# Approximate values from a learned model for possibly hypothetical materials (not first-principles results)

monoclinic NbSe2Cl2 (C2/m, No. 12) by ML-HSE06 hybrid DFT → electronic polarisability 17.2 Å³ per formula unit